Estimated by a model fitted to DFT

Compound  Space group  Case  Theory  Result
diamond cubic Si  -  vanadium interstitial complexed with Al on a lattice site  ML-HSE06  binding energy (positive if they attract) (Fermi level at mid-gap) 1.03 eV
zinc-blende ZnSe  F-43m  nearest-neighbour configuration of an interstitial F atom and substitutional Ga on the Zn site  estimated HSE06  neutral complex dissociation energy 2.74 eV